Neural-network predictions (not first-principles results).

Calculations on Si/Zn-doped In₂O₃ glass (12 cation % Si and 6 cation % Zn) with ML-r2SCAN+rVV10 (remark: a learned potential made the glass) yield a ΔE_form of -1.94 eV per atom.
Calculations on SiB₀.₈₈₂C₄ glass (1.640 g/cm3) with ML-r2SCAN+rVV10 (remark: a learned potential made the glass) yield a ΔE_form of 0.54 eV per atom.